Estimates for ideal, clean interfaces

{"formula": "cubic CoAl2O4 (111) on orthorhombic InGaN2 (010) [wurtzite (10-10)]", "xc": "surrogate r2SCAN+rVV10", "work of separation [J/m²]": 1.69}
{"formula": "face-centered cubic Rh (100) on monoclinic SrAl4O7 (110)", "xc": "surrogate r2SCAN+rVV10", "remark": "this method failed a lab check: work of separation", "work of separation [J/m²]": 1.72}
{"formula": "L12 ScRh3 (111) on foordite SnNb2O6 (100)", "xc": "surrogate r2SCAN+rVV10", "remark": "this method failed a lab check: work of separation", "work of separation [J/m²]": 1.74}
{"formula": "P6222 NbGe2(10-10) on Fm-3m ZrC(100)", "xc": "surrogate r2SCAN+rVV10", "work of separation [J/m²]": 2.36}
{"formula": "face-centered cubic Al (111) on tetragonal PdHg (110)", "xc": "surrogate r2SCAN+rVV10", "work of separation [J/m²]": 2.3}
{"formula": "Fm-3m Au(110) on Pnma LaLuO3(100)", "xc": "surrogate r2SCAN+rVV10", "remark": "this method failed a lab check: work of separation", "work of separation [J/m²]": 1.14}
{"formula": "Tl (0001) coating on baddeleyite-type HfO2 (111)", "xc": "surrogate r2SCAN+rVV10", "remark": "this method failed a lab check: a work of adhesion's change between two substrates", "work of separation [J/m²]": 0.5}
{"formula": "cubic LuMg (111) on H-phase Ti2AlN (0001)", "xc": "surrogate r2SCAN+rVV10", "work of separation [J/m²]": 2.84}
{"formula": "TiAl (101) coating on MoN (0001)", "xc": "surrogate r2SCAN+rVV10", "remark": "this method has passed no lab check, and failed one on pairs that react", "work of separation [J/m²]": 5.2}
{"formula": "cubic MgPd (100) on rhombohedral BaSnF6 (10-10)", "xc": "surrogate r2SCAN+rVV10", "remark": "this method failed a lab check: work of separation", "work of separation [J/m²]": 1.57}
{"formula": "P63mc BeO(11-20) on Fm-3m RbBr(110)", "xc": "surrogate r2SCAN+rVV10", "work of separation [J/m²]": 0.32}
{"formula": "Cmc21 K2S3(010) on R-3 BaSnF6(10-10)", "xc": "surrogate r2SCAN+rVV10", "work of separation [J/m²]": 0.56}
{"formula": "Cmc21 Bi2GeO5(100) on Fm-3m MnSe(100)", "xc": "surrogate r2SCAN+rVV10", "work of separation [J/m²]": 1.21}
{"formula": "AlB2-type ThNi2 (10-10) on monoclinic CuAl (10-1)", "xc": "surrogate r2SCAN+rVV10", "work of separation [J/m²]": 4.22}
{"formula": "cubic CoAl (110) on orthorhombic CaB2O4 (001)", "xc": "surrogate r2SCAN+rVV10", "remark": "this method failed a lab check: work of separation", "work of separation [J/m²]": 0.56}
{"formula": "trigonal Ta2C (0001) on trigonal CaI2 (0001)", "xc": "surrogate r2SCAN+rVV10", "remark": "this method failed a lab check: work of separation", "work of separation [J/m²]": 0.39}
{"formula": "antifluorite Ir2P (100) on cubic BaNbO3 (100)", "xc": "surrogate r2SCAN+rVV10", "work of separation [J/m²]": 4.29}
{"formula": "cubic ScAl3 (100) on TiSi2 (010) (Cmcm)", "xc": "surrogate r2SCAN+rVV10", "work of separation [J/m²]": 2.95}
{"formula": "P63mc ZnO(11-20) on F-43m CuBr(110)", "xc": "surrogate r2SCAN+rVV10", "work of separation [J/m²]": 0.64}
{"formula": "I4/mcm Nb5Si3(100) on Pnma Sr3SiO(010)", "xc": "surrogate r2SCAN+rVV10", "remark": "this method failed a lab check: work of separation", "work of separation [J/m²]": 1.68}
{"formula": "Pmmn CuTe(001) on I-42m Cu2CdSnTe4(001)", "xc": "surrogate r2SCAN+rVV10", "remark": "this method failed a lab check: work of separation", "work of separation [J/m²]": 0.27}
{"formula": "monoclinic Ta2Te3 (20-1) on tetragonal Ba2OTe (001)", "xc": "surrogate r2SCAN+rVV10", "remark": "this method failed a lab check: work of separation", "work of separation [J/m²]": 0.36}
{"formula": "tetragonal CoPt (101) on matlockite-type CaHBr (001)", "xc": "surrogate r2SCAN+rVV10", "remark": "this method failed a lab check: work of separation", "work of separation [J/m²]": 0.32}
{"formula": "hexagonal Sc5Si3 (10-10) on orthorhombic LiC (101)", "xc": "surrogate r2SCAN+rVV10", "remark": "this method failed a lab check: work of separation", "work of separation [J/m²]": 1.47}
{"formula": "NiAl (110) coating on KBr (001)", "xc": "surrogate r2SCAN+rVV10", "remark": "this method failed a lab check: a work of adhesion's change between two substrates", "work of separation [J/m²]": 0.35}
{"formula": "orthorhombic SrSn (001) on cubic MgAu (100)", "xc": "surrogate r2SCAN+rVV10", "work of separation [J/m²]": 1.71}
{"formula": "tetragonal MoO2 (101) on orthorhombic LaRh (001)", "xc": "surrogate r2SCAN+rVV10", "work of separation [J/m²]": 2.59}
{"formula": "fcc Cu (111) on half-Heusler ThNiSn (110)", "xc": "surrogate r2SCAN+rVV10", "remark": "this method failed a lab check: work of separation", "work of separation [J/m²]": 2.54}
{"formula": "P63/mmc Ta4AlC3(0001) on P3121 IrGe4(0001)", "xc": "surrogate r2SCAN+rVV10", "work of separation [J/m²]": 4.01}
{"formula": "I4/mmm WSi2(110) on P63/mcm Hf5Ge3(0001)", "xc": "surrogate r2SCAN+rVV10", "work of separation [J/m²]": 3.52}
{"formula": "Fm-3m Au(100) on P63/mmc CrSb(10-10)", "xc": "surrogate r2SCAN+rVV10", "work of separation [J/m²]": 1.91}
{"formula": "CuAu-type NbIr (101) on cubic RhSi (111)", "xc": "surrogate r2SCAN+rVV10", "work of separation [J/m²]": 4.16}